Surrogate-model predictions for materials that may not exist (not simulated directly)

We ran ML-r2SCAN meta-GGA on orthorhombic InGdCa (Amm2) and found that its predicted band gap is 0.00 eV.

We ran ML-r2SCAN meta-GGA on monoclinic W2TiZrSr2O12 (C2/c) and found that its predicted band gap is 3.84 eV.

We ran ML-r2SCAN meta-GGA on orthorhombic Fe6Zn2SiB3 (Cmce) and found that its predicted band gap is 0.00 eV.

When tetragonal Sc4MgSe5 (I4/m) is calculated with ML-r2SCAN meta-GGA, the predicted band gap is 0.00 eV.

We ran ML-r2SCAN meta-GGA on monoclinic Sc2YRb3C6O18 (C2/c) and found that its predicted band gap is 4.58 eV.

When rhombohedral Ti6PdBa7O21 (R3) is calculated with ML-TASK, the predicted band gap is 2.28 eV.

We ran ML-r²SCAN+D4 on trigonal CdBe3Th2Sr4As4Se6 (P-3m1) and found that its predicted band gap is 0.71 eV.

When trigonal NbSnCoO6 (P321) is calculated with ML-r²SCANh, the predicted band gap is 2.98 eV.

When tetragonal Hg15Cu32MnO64 (I-4) is calculated with ML-r²SCAN+U, the predicted band gap is 0.11 eV.

When triclinic C20H10F2N2O2 (P-1) is calculated with ML-r²SCAN+rVV10, the predicted band gap is 2.05 eV.

We ran ML-r2SCAN meta-GGA on orthorhombic La6Ge5SbPd27 (Pnma) and found that its predicted band gap is 0.00 eV.

We ran ML-r2SCAN meta-GGA on tetragonal PdTl2H4 (P4/mmm) and found that its predicted band gap is 0.64 eV.